Machine-learning estimates, not calculations

InBi (001) [P4/nmm] on CdS (10-10) [P63mc]; ML-estimated r2SCAN+rVV10 (remark: this method failed a lab check: work of separation); work per unit area to separate the interface into two free surfaces: 0.33 J/m^2
TiN (100) [Fm-3m] on Bi2Se3 (0001) [R-3m]; ML-estimated r2SCAN+rVV10 (remark: this method failed a lab check: work of separation); work per unit area to separate the interface into two free surfaces: 0.65 J/m^2
P-31c Ti3O(0001) on Fm-3m KBr(110); ML-estimated r2SCAN+rVV10 (remark: this method failed a lab check: work of separation); work per unit area to separate the interface into two free surfaces: 0.75 J/m^2
Pb (111) [Fm-3m] on TaIr3 (100) [Pm-3m]; ML-estimated r2SCAN+rVV10; work per unit area to separate the interface into two free surfaces: 3.21 J/m^2
CuInSe2 (101) [I-42d] on InSe (0001) [P63/mmc]; ML-estimated r2SCAN+rVV10; work per unit area to separate the interface into two free surfaces: 0.17 J/m^2
Pnma HfSi(001) on P-421m AgYTe2(100); ML-estimated r2SCAN+rVV10 (remark: this method failed a lab check: work of separation); work per unit area to separate the interface into two free surfaces: 1.3 J/m^2
I4/mmm TaNi2(001) on P4/mbm RbAlF4(001); ML-estimated r2SCAN+rVV10 (remark: this method failed a lab check: work of separation); work per unit area to separate the interface into two free surfaces: 0.2 J/m^2
Al3Sc(111) on Y-ended YB2(11−21) (aluminium diboride structure); ML-estimated r2SCAN+rVV10 (remark: this method has passed no lab check, and failed one on pairs that react); reversible work per unit area to separate the interface into two free surfaces: 1.77 J/m^2
Ru (0001) [P63/mmc] on BiVO4 (010) [Pbcn]; ML-estimated r2SCAN+rVV10 (remark: this method failed a lab check: work of separation); work per unit area to separate the interface into two free surfaces: 1.36 J/m^2
PtCoO2 (01-12) [R-3m] on Fe2B (101) [I4/mcm]; ML-estimated r2SCAN+rVV10; work per unit area to separate the interface into two free surfaces: 3.06 J/m^2
Pd3S (001) [Cmcm] on Hf2N2S (01-11) [P-3m1]; ML-estimated r2SCAN+rVV10 (remark: this method failed a lab check: work of separation); work per unit area to separate the interface into two free surfaces: 1.6 J/m^2
MoO2 (10-1) [P21/c] on PtGe (001) [Pnma]; ML-estimated r2SCAN+rVV10; work per unit area to separate the interface into two free surfaces: 0.96 J/m^2